Surrogate-model predictions

Task: estimate the surrogate r2SCAN+rVV10 result for the In(101)/corundum-type In2O3(11−20) interface (remark: this method failed a lab check: a work of adhesion's change between two substrates).
Answer: separation work 1.04 J/m^2

Q: What does surrogate r2SCAN+rVV10 give for Fm-3m TbTe(100) on Pn-3m Cu2O(111) (remark: this method failed a lab check: work of separation)?
A: The ideal work of separation (W_sep) is 1.77 J/m^2.

Task: estimate the surrogate r2SCAN+rVV10 result for cubic ZrN(100) with a tetragonal InBi(001) overlayer.
Answer: ideal work of separation (W_sep) 1.03 J/m^2

Task: estimate the surrogate r2SCAN+rVV10 result for cubic HfIr3(110) with a hexagonal PtSn(10-10) overlayer.
Answer: ideal work of separation (W_sep) 3.66 J/m^2

Task: estimate the surrogate r2SCAN+rVV10 result for tetragonal NbGa3(101) with a cubic TbMg(100) overlayer.
Answer: ideal work of separation (W_sep) 3.02 J/m^2

Task: estimate the surrogate r2SCAN+rVV10 result for cubic LiAlGe(110) with a cubic Ar(110) overlayer.
Answer: ideal work of separation (W_sep) 0.13 J/m^2

Task: estimate the surrogate r2SCAN+rVV10 result for P42/mnm TaO2(100) on I41/amd TiO2(101) (remark: this method failed a lab check: work of separation).
Answer: ideal work of separation (W_sep) 1.59 J/m^2

Task: estimate the surrogate r2SCAN+rVV10 result for tetragonal TaNi2(001) with an orthorhombic IrGe(101) overlayer.
Answer: ideal work of separation (W_sep) 4.02 J/m^2

Q: What does surrogate r2SCAN+rVV10 give for rhombohedral MgB9N(0001) with a rhombohedral CaSnO3(0001) overlayer?
A: The ideal work of separation (W_sep) is 0.94 J/m^2.

Q: What does surrogate r2SCAN+rVV10 give for orthorhombic NiB(010) with a rhombohedral Ni3S2(21-31) overlayer?
A: The ideal work of separation (W_sep) is 1.52 J/m^2.

Task: estimate the surrogate r2SCAN+rVV10 result for orthorhombic Sr3Sn2O7(100) with a tetragonal BaCu2O2(001) overlayer.
Answer: ideal work of separation (W_sep) 1.79 J/m^2

Q: What does surrogate r2SCAN+rVV10 give for cubic ThN(100) with a rhombohedral PdCoO2(01-12) overlayer?
A: The ideal work of separation (W_sep) is 3.12 J/m^2.

Q: What does surrogate r2SCAN+rVV10 give for cubic AlP(100) with an orthorhombic BaTiO3(100) overlayer?
A: The ideal work of separation (W_sep) is 1.87 J/m^2.

Task: estimate the surrogate r2SCAN+rVV10 result for monoclinic BaBiO3(111) with a cubic InAs(100) overlayer.
Answer: ideal work of separation (W_sep) 1.34 J/m^2

Q: What does surrogate r2SCAN+rVV10 give for W(111) (Im-3m) with a cubic Rh2P(110) overlayer?
A: The ideal work of separation (W_sep) is 4.46 J/m^2.

Task: estimate the surrogate r2SCAN+rVV10 result for cubic Na2Te(111) with a cubic HoHg(100) overlayer (remark: this method failed a lab check: work of separation).
Answer: ideal work of separation (W_sep) 0.79 J/m^2

Task: estimate the surrogate r2SCAN+rVV10 result for cubic LaNi2(111) with a cubic YSb(100) overlayer.
Answer: ideal work of separation (W_sep) 1.47 J/m^2

Q: What does surrogate r2SCAN+rVV10 give for hexagonal Hf(0001) with a tetragonal Hf2Ge(101) overlayer?
A: The ideal work of separation (W_sep) is 3.43 J/m^2.

Task: estimate the surrogate r2SCAN+rVV10 result for hexagonal MoC(11-20) with an orthorhombic NiSb2(010) overlayer.
Answer: ideal work of separation (W_sep) 2.54 J/m^2

Q: What does surrogate r2SCAN+rVV10 give for tetragonal Bi2O2Te(103) with a cubic ZnSe(110) overlayer?
A: The ideal work of separation (W_sep) is 0.51 J/m^2.

Q: What does surrogate r2SCAN+rVV10 give for P42/mnm NiF2(100) on F-43m AlP(110)?
A: The ideal work of separation (W_sep) is 1.1 J/m^2.

Q: What does surrogate r2SCAN+rVV10 give for cubic AcH2(110) with a tetragonal In(101) overlayer?
A: The ideal work of separation (W_sep) is 1.29 J/m^2.

Q: What does surrogate r2SCAN+rVV10 give for cubic Rh(111) with a cubic Ni3Ge(100) overlayer?
A: The ideal work of separation (W_sep) is 5 J/m^2.

Task: estimate the surrogate r2SCAN+rVV10 result for cubic Cs(100) with a tetragonal MnIr(101) overlayer.
Answer: ideal work of separation (W_sep) 1.05 J/m^2